Task: estimate the ML-r²SCAN result for tetragonal Ba2MnZn2Sb2O2 (I4/mmm).
Answer: vibrational free energy (50 K) 27.4 meV/atom

Task: estimate the ML-r²SCAN result for orthorhombic CaLaFe20Au2 (Pmmm).
Answer: density 8.12 g/cm³

Task: estimate the ML-r²SCAN result for tetragonal La2RuMoP2O2 (P-4m2).
Answer: interband ε2 (0.75 eV) 4.01

Q: What does ML-r²SCAN give for La3C (Cmcm)?
A: The unscreened plasma energy of free electrons is 2.33 eV.